Machine-learning estimates, not calculations

| formula | method | remark | work per unit area to separate the interface into two free surfaces [J m⁻²] |
|---|---|---|---|
| Li(110) (Im3̄m) on a MgB₇(011) (Imma) substrate | ML-predicted r2SCAN+rVV10 | this method failed a lab check: work of separation | 2.58 |
| Pm-3m NiAl(110) on R-3m PtCoO2(0001) | ML-predicted r2SCAN+rVV10 | - | 5.62 |
| ScB₂(112̄0) (P6/mmm) on an YB₁₂(100) (Fm3̄m) substrate | ML-predicted r2SCAN+rVV10 | - | 4.54 |
| W₂B(211) (I4/mcm) on a Co(0001) (P6₃/mmc) substrate | ML-predicted r2SCAN+rVV10 | - | 5.07 |
| K(100) (Im3̄m) on a Pd₄S(001) (P4̄2₁c) substrate | ML-predicted r2SCAN+rVV10 | - | 1.67 |
| Pr(0001) (P6₃/mmc) on an IrO₂(101) (P4₂/mnm) substrate | ML-predicted r2SCAN+rVV10 | - | 4.68 |
| Ag(110) (Fm3̄m) on a Fe₂B(101) (I4/mcm) substrate | ML-predicted r2SCAN+rVV10 | - | 2.34 |
| VNi₃(001) (I4/mmm) on a BaTiF₆(011̄2) (R3̄m) substrate | ML-predicted r2SCAN+rVV10 | this method failed a lab check: work of separation | 1.05 |
| Cu(110) (Fm3̄m) on a LiGa(110) (Fd3̄m) substrate | ML-predicted r2SCAN+rVV10 | - | 2.66 |
| Pt₃Ge₂(001) (Pnma) on a Re(0001) (P6₃/mmc) substrate | ML-predicted r2SCAN+rVV10 | - | 3.04 |
| Cd(0001) (P6₃/mmc) on a HfMo₂(100) (Fd3̄m) substrate | ML-predicted r2SCAN+rVV10 | - | 2.83 |
| RbLuO₂(101̄4) (R3̄m) on a GeTe(112̄0) (R3m) substrate | ML-predicted r2SCAN+rVV10 | - | 0.45 |
| V(111) (Im3̄m) on a Cu(100) (Fm3̄m) substrate | ML-predicted r2SCAN+rVV10 | - | 3.64 |
| Pm-3m FeNi3(110) on R-3m TlBiS2(10-14) | ML-predicted r2SCAN+rVV10 | this method failed a lab check: work of separation | 2.59 |
| Cr(100) (Im3̄m) on a TiSi(110) (Pnma) substrate | ML-predicted r2SCAN+rVV10 | - | 3.14 |
| Y₂C(0001) (R3̄m) on a Fe₃Al(111) (Fm3̄m) substrate | ML-predicted r2SCAN+rVV10 | - | 2.65 |